## Mg3B2N4 (P4_2/nnm, tetragonal)
ML-r2SCAN results
estimated band gap Eg: 2.2 eV